formula & space group & case & theory & result \\
\hline
wurtzite-derived MoZn$_3$N$_4$ & - & temp. 300 K & ML-r2SCAN meta-GGA & isotope-pure lattice thermal conductivity (LTC) 34 W/mK \\
PuKRb$_2$F$_6$ & P2$_1$/c & temp. 300 K & ML-r²SCAN+U & isotope-pure lattice thermal conductivity (LTC) 0.77 W/mK \\
MnCl2 & C2/m & at 300 K & ML-r²SCAN+U+rVV10 & isotope-pure lattice thermal conductivity (LTC) 3.4 W/mK \\
Te$_3$As$_8$SeS$_8$ & Cm & - & ML-r²SCAN+rVV10 & average LTC at 300 K excluding isotope scattering, from r2SCAN Boltzmann transport calculations 1.22 W/mK \\
Li$_2$Ag$_2$B$_2$Mo$_2$Se$_7$ & P-4m2 & temp. 300 K & ML-r2SCAN meta-GGA & isotope-pure lattice thermal conductivity (LTC) 2.82 W/mK \\
Sr2Ag2S3 & C2/m & at 300 K & ML-r2SCAN meta-GGA & isotope-pure lattice thermal conductivity (LTC) 0.92 W/mK \\
KBaNpS4 & I4mm & at 300 K & ML-r2SCAN meta-GGA & isotope-pure lattice thermal conductivity (LTC) 0.99 W/mK \\
W$_7$FeY$_{16}$O$_{48}$ & P1 & temp. 300 K & ML-r2SCAN meta-GGA & isotope-pure lattice thermal conductivity (LTC) 2.91 W/mK \\
SnPO$_4$I & Pnma & - & ML-r2SCAN meta-GGA & average LTC at 300 K excluding isotope scattering, from r2SCAN Boltzmann transport calculations 1.93 W/mK \\
SnZn$_2$Ta$_2$O$_8$ & P4/nmm & temp. 300 K & ML-r2SCAN meta-GGA & isotope-pure lattice thermal conductivity (LTC) 1.73 W/mK \\
ZnLi$_2$GeS$_4$ & P4$_1$2$_1$2 & - & ML-r²SCAN+rVV10 & average LTC at 300 K excluding isotope scattering, from r2SCAN Boltzmann transport calculations 5.6 W/mK \\
Co$_2$CuO$_4$ & Cm & temp. 300 K & ML-r²SCAN+U & isotope-pure lattice thermal conductivity (LTC) 21.9 W/mK \\
Al$_5$Be$_3$PmO$_{12}$ & P-1 & temperature: 300 & ML-r2SCAN meta-GGA & average LTC at 300 K excluding isotope scattering, from r2SCAN Boltzmann transport calculations 9.6 W/mK \\
AlSbO4 & Pbcn & - & ML-r2SCAN meta-GGA & average LTC at 300 K excluding isotope scattering, from r2SCAN Boltzmann transport calculations 23.9 W/mK \\
Al$_2$Mg$_2$BaSb$_4$ & Cm & temp. 300 K & ML-r2SCAN meta-GGA & isotope-pure lattice thermal conductivity (LTC) 1.81 W/mK \\
Ti$_2$Sc$_2$Be$_2$MnO$_{10}$ & P2$_1$/c & temperature: 300 & ML-r2SCAN meta-GGA & average LTC at 300 K excluding isotope scattering, from r2SCAN Boltzmann transport calculations 7.1 W/mK \\
Sr3Si2As4 & P21/c & at 300 K & ML-r²SCAN+rVV10 & isotope-pure lattice thermal conductivity (LTC) 4.0 W/mK \\
Ru$_2$Na$_3$LiO$_6$ & Pm & temp. 300 K & ML-r2SCAN meta-GGA & isotope-pure lattice thermal conductivity (LTC) 5.4 W/mK \\
MnSbO$_2$At & P2$_1$/m & - & ML-r2SCAN meta-GGA & average LTC at 300 K excluding isotope scattering, from r2SCAN Boltzmann transport calculations 1.90 W/mK \\
CrBaPO$_6$ & P312 & temp. 300 K & ML-r²SCAN+U & isotope-pure lattice thermal conductivity (LTC) 4.0 W/mK \\
Fe$_3$Nb$_3$Mg$_4$Ca$_2$O$_{18}$ & C2/c & - & ML-r2SCAN meta-GGA & average LTC at 300 K excluding isotope scattering, from r2SCAN Boltzmann transport calculations 3.7 W/mK \\
SnMg$_2$GeP$_4$ & I-42m & - & ML-r2SCAN meta-GGA & average LTC at 300 K excluding isotope scattering, from r2SCAN Boltzmann transport calculations 21.8 W/mK \\
NiCs$_2$Te$_3$ & Cmcm & temperature: 300 & ML-r²SCAN+rVV10 & average LTC at 300 K excluding isotope scattering, from r2SCAN Boltzmann transport calculations 0.49 W/mK \\
Al$_4$GeSiTe$_2$ & I-42m & - & ML-r2SCAN meta-GGA & average LTC at 300 K excluding isotope scattering, from r2SCAN Boltzmann transport calculations 20.7 W/mK \\